Machine-learning estimates, not calculations

wurtzite AlN (P6<sub>3</sub>mc), nearest-neighbor Sn<sub>Al</sub>–Ga<sub>Al</sub> pair by estimated HSE06 → binding energy (positive if they attract) (Ga_Al(0) + Sn_Al(+1) → Ga_Al–Sn_Al(+1)) 0 eV